Machine-learning estimates, not calculations

ML-estimated r2SCAN gives vacancy-assisted Cu on Au sites (with V_Au) in fcc Au a kinetic barrier to long-range diffusion of 0.59 eV.
estimated r2SCAN gives the Ta interstitial [+2] in hexagonal La2O3 a migration barrier of 1.76 eV.
surrogate HSE06 gives Ge in interstitial configuration with charge 0 in zinc-blende ZnSe a migration barrier of 0.66 eV.
surrogate r2SCAN gives W_int [+3] in zinc-blende GaAs a migration energy of 1.77 eV.